Properties predicted by machine learning for real and hypothetical materials (not calculations):

amorphous Hf45Al32Nb23 oxide was studied in ML-r2SCAN+rVV10 (remark: a learned potential made the glass), where its energy of formation from the elements equals -3.36 eV/atom.
Within ML-r2SCAN+rVV10 with HSE06 band edges, a cubic Ar(111)/rhombohedral AlF3(10-14) stack, fit 2 is found to have a VBO (Ar relative to AlF3) of 2.14 eV.
Within ML-r²SCAN, a neutral O monovacancy (V(O)) in rhombohedral Ca2HfTiO6 (space group No. 148) (O-rich limit) is found to have a formation energy E_f of 6.54 eV.
Os(0001) on Sc2O3(110) (bixbyite structure) was studied in ML-r2SCAN+rVV10 with HSE06 band edges, where its Schottky barrier height for electrons equals 2.42 eV.
1L-ZrS2 supported on TiTe2 was studied in ML-r2SCAN+rVV10, where its ideal work of separation (unrelaxed) equals 0.26 J/m2.
A Br monovacancy (V(Br)) in tetragonal titanium nitride bromide (space group No. 129) was studied in ML-DD-RSH-CAM (remark: further charges may be stable), where its trap level Et − Ev (0/1−) equals 2.03 eV.
P63/mcm Ti5Si3(10-10) on C2/m Ga2O3(100) was studied in ML-r2SCAN+rVV10 with HSE06 band edges (remark: this method failed a lab check), where its Schottky barrier height for electrons equals -0.02 eV.
monoclinic Li5Tl2Hg3As3S11 (space group No. 14) was studied in ML-HSE06, where its electronic dielectric constant equals 5.71.